Neural-network predictions for real and hypothetical materials

| Compound | Theory | Remark | Dielectric constant κ (static) |
|---|---|---|---|
| B₀.₄₁Al₀.₃₇Si₀.₂₂O₀.₇₇₂N₀.₅₅₉ glass | ML-r2SCAN meta-GGA | a learned potential made the glass | 6.69 |
| amorphous Hf52Si25La14Bi9 oxide | ML-r2SCAN meta-GGA | a learned potential made the glass | 15.8 |
| 77.3HfO₂–22.7Nb₂O₅ glass (mol%) | ML-r2SCAN meta-GGA | a learned potential made the glass | 20.3 |
| 66La₂O₃–26Y₂O₃–8B₂O₃ glass (mol%) | ML-r2SCAN meta-GGA | a learned potential made the glass | 23.3 |
| 84TiO₂–16MgO glass (mol%) | ML-r2SCAN meta-GGA | a learned potential made the glass | 28.1 |
| 87.6SiO₂–7.3Al₂O₃–5.1B₂O₃ glass (mol%) | ML-r2SCAN meta-GGA | a learned potential made the glass | 4.02 |
| 37.9Ta₂O₅–52.4TiO₂–9.7BaO glass (mol%) | ML-r2SCAN meta-GGA | a learned potential made the glass | 22.1 |
| 48.1SnO₂–13.3Ga₂O₃–13.3Nb₂O₅–25.3ZnO glass (mol%) | ML-r2SCAN meta-GGA | a learned potential made the glass | 15.4 |
| amorphous Te71Sr29 oxynitride with 31% N | ML-r2SCAN meta-GGA | a learned potential made the glass | 16.5 |
| amorphous Hf85Zr15 oxynitride with 83% N | ML-r2SCAN meta-GGA | a learned potential made the glass | 27.1 |
| Y₁₀Sb₄Se₅₇Te₂₉ glass | ML-r2SCAN meta-GGA | a learned potential made the glass | 22.1 |
| 68.1Y₂O₃–31.9HfO₂ glass (mol%) | ML-r2SCAN meta-GGA | a learned potential made the glass | 18.9 |
| 71.3SiO₂–17Y₂O₃–11.7GeO₂ glass (mol%) | ML-r2SCAN meta-GGA | a learned potential made the glass | 7.7 |
| Hf₀.₇₈Al₀.₁₆Sr₀.₀₆O₁.₁₅₃N₀.₄₇₁ glass | ML-r2SCAN meta-GGA | a learned potential made the glass | 19.7 |
| amorphous Si65Ti16Mo15B4 oxide | ML-r2SCAN meta-GGA | a learned potential made the glass | 5.78 |
| 92.3Ta₂O₅–7.7TiO₂ glass (mol%) | ML-r2SCAN meta-GGA | a learned potential made the glass | 19.6 |
| amorphous Zn76Mg18In6 oxide | ML-r2SCAN meta-GGA | a learned potential made the glass | 11.8 |
| amorphous Ga80La20 oxide | ML-r2SCAN meta-GGA | a learned potential made the glass | 13.9 |
| amorphous In73Ta17Zn10 oxide | ML-r2SCAN meta-GGA | a learned potential made the glass | 17.7 |
| 40.3Nb₂O₅–45TiO₂–14.7Ga₂O₃ glass (mol%) | ML-r2SCAN meta-GGA | a learned potential made the glass | 21.9 |
| H₄₇C₂₇Co₉N₁₇ glass (mass density 1.889 g cm⁻³) | ML-r2SCAN meta-GGA | a learned potential made the glass | 6.25 |
| 57SrO–43SiO₂ glass (mol%) | ML-r2SCAN meta-GGA | a learned potential made the glass | 10.0 |
| amorphous La78Al14Zr8 oxide | ML-r2SCAN meta-GGA | a learned potential made the glass | 24.4 |
| amorphous Hf53Al47 oxynitride with 7% N | ML-r2SCAN meta-GGA | a learned potential made the glass | 14.9 |
| amorphous La74Ca17C9 oxynitride with 60% N | ML-r2SCAN meta-GGA | a learned potential made the glass | 26.4 |
| amorphous Hf79Y11Sr10 oxide | ML-r2SCAN meta-GGA | a learned potential made the glass | 18.2 |
| Ge₃₉As₁₅Se₄₆ glass | ML-r2SCAN meta-GGA | a learned potential made the glass | 15.6 |
| Ge₇S₅₂Se₄₁ glass | ML-r2SCAN meta-GGA | a learned potential made the glass | 5.93 |
| 64.8HfO₂–21.6SiO₂–9.7Ta₂O₅–4La₂O₃ glass (mol%) | ML-r2SCAN meta-GGA | a learned potential made the glass | 15.4 |
| 46.9In₂O₃–30.1Al₂O₃–23MgO glass (mol%) | ML-r2SCAN meta-GGA | a learned potential made the glass | 12.8 |
| amorphous Si45La34Ti21 oxide | ML-r2SCAN meta-GGA | a learned potential made the glass | 14.0 |
| amorphous Ga46Fe32Zn22 oxide | ML-r2SCAN meta-GGA | a learned potential made the glass | 12.6 |